Properties predicted by machine learning:

We ran ML-hybrid DFT (HSE06) on Na<sub>4</sub>OS (Pnna) and found that its predicted band gap is 3.11 eV.

When Pnma NaMgF3(001) on Pm-3m BaSnO3(110) is calculated with ML-r²SCAN+rVV10 with HSE06 band edges, the valence offset (film less substrate) is -2.94 eV.

We ran ML-DFT (r2SCAN) on Sc<sub>2</sub>FeGa (P4/mmm) and found that its bulk modulus is 82 GPa.

We ran an ML model of a dielectric-dependent hybrid + spin-orbit coupling on the β-In<sub>0.25</sub>Al<sub>0.75</sub>GaO<sub>3</sub>–β-Al<sub>1.25</sub>In<sub>0.5</sub>Ga<sub>0.25</sub>O<sub>3</sub> heterointerface, coherently strained to (001)-oriented β-AlGaO<sub>3</sub> (remark: this method failed a lab check) and found that its electron barrier from the first layer into the second is -0.05 eV.